Learned estimates of DFT results for real and hypothetical materials (not calculations):

I41/amd CaCrO4(100) on I4/mmm Ca4P2O(001), fit 2 was studied in ML-r²SCAN+rVV10 with HSE06 band edges, where its valence band step from Ca4P2O to CaCrO4 equals -3.29 eV.

The (100) surface of ordered Si0.5Sn0.5NiF6 (Pnma, #62) was studied in ML-r²SCAN, where its valence band maximum below the vacuum level equals 8.75 eV.

A dilute W dopant in fcc Ni was studied in ML-r²SCAN, where its heat of solution ΔH_sol from the pure element equals -0.06 eV.

Within ML-r²SCAN, the a-SiO2/a-HfO2 heterostructure with a ternary oxide interlayer of 50 cation% Al and 50 cation% Ga (remark: a learned potential made the glass; this method failed a lab check; the HfO2 is largely crystalline) is found to have a change in threshold voltage of 0.166 V.

Sr2FeMgC (P4/mmm, #123) was studied in ML-r²SCAN, where its free-carrier plasma frequency equals 2.25 eV.

Paired Nb-on-V and V-on-Nb antisites in Nb5VC6 (C2/m, #12) (charge: 0) was studied in ML-r²SCAN, where its ΔE for site exchange of a nearby atom pair equals 0.01 eV.

glassy Co58Ga17Zr16Hf9 was studied in ML-r²SCAN (remark: a learned potential made the glass; the modulus is about 15% above a fully relaxed glass's), where its modulus of elasticity in tension equals 123 GPa.

Within ML-r²SCAN, CaCrO4 (P21/c, #14) is found to have an optical dielectric constant of 3.58.

Within ML-r²SCAN, ScAg3Ga2 (Cmmm, #65) is found to have a free-carrier plasma frequency of 5.03 eV.

Within ML-r²SCAN, Ba3SrO4 (Pbcn) is found to have a static dielectric constant ε0 of 39.2.

Within ML-r²SCAN+U, Rb6Nb4Cr3Ni2O24 (Fddd, #70) is found to have a bulk modulus B0 of 68 GPa.

Within ML-HSE06, the O vacancy (V_O) in CsK2Ho(AsO4)2 (P-3m1, #164) (remark: further charges may be stable; 4f levels left out) is found to have a donor level (1+/0) above Ev of 1.86 eV.

Pt3Sn(111) on LiGaO2(100) (β-NaFeO2 structure) was studied in ML-r²SCAN+rVV10 with HSE06 band edges, where its barrier height ΦBn equals 2.27 eV.

Within ML-r²SCAN+rVV10, Cd(NH2)I (Pmma, #51) is found to have a hole effective mass of 0.97 m₀.

Within ML-r²SCAN, Ca4In4Ga4Ag (C2/c) is found to have a ρ(300 K) of 34.5 micro-ohm cm.

Within ML-r²SCAN, largely disordered Sc3V on amorphous ZrO2 (remark: a learned potential made the glass; this method failed a lab check) is found to have a Φm,eff of 3.51 eV.

Within an ML model of a learned potential, Si0.78In0.22O1.33N0.37 glass is found to have a density ρ of 3.05 g/cm^3.

Within ML-r²SCAN, K4Cd8CuPt3 (Cmcm, #63) is found to have a formation enthalpy of -0.21 eV atom⁻¹.

Within ML-HSE06, LiVO3 (C2/m, #12) is found to have an optical dielectric constant of 4.00.

The (10-10) surface of Na7Mg7BeBi7P2 (P3, #143) was studied in ML-r²SCAN+rVV10, where its valence band maximum below the vacuum level equals 3.46 eV.

Within an ML model of a dielectric-dependent hybrid+SOC, Na0.5Ag0.5NbO3/SrGeO3 on GdScO3(001) (remark: this method failed a lab check) is found to have a valence band step from SrGeO3 to Na0.5Ag0.5NbO3 of 0.46 eV.

The (011) surface of BiGa2Te3 (Immm, #71) was studied in ML-RPBE, where its surface energy γ equals 0.06 J m⁻².

ordered LaBr0.5Cl0.5 (P31m, #157) was studied in ML-r²SCAN, where its modulus of rigidity (G) equals 16.7 GPa.

Sr4La2Al4Zn5NiPt2 (P4/mmm) was studied in ML-r²SCAN, where its modulus of rigidity (G) equals 27.2 GPa.